# Neural-network predictions (not calculations)

With ML-r2SCAN+rVV10, we obtain for a-Pb₀.₃₇Al₀.₃Zr₀.₂Sc₀.₁₃O₁.₄₂ (remark: a learned potential made the glass) a modulus of elasticity in tension of 68 GPa.